Machine-learning estimates, not calculations

Crystal & Theory & Ideal work of separation [J m-2] \\
\hline
Pmmn Cu3Sn(001) on Im-3m Cr(111) & ML-predicted r2SCAN+rVV10 & 3.02 \\
WC(10$\bar{1}$0) [P$\bar{6}$m2] grown on Sr(10$\bar{1}$0) [P6$_{3}$/mmc] & ML-predicted r2SCAN+rVV10 & 2.68 \\